Neural-network predictions for real and hypothetical materials:

At the ML-HSE06 level, Li17H13FO2 (P-1) shows a predicted energy band gap of 4.0 eV. According to ML-HSE06, BaCeS3 (Pnma) has a predicted energy band gap of 2.0 eV.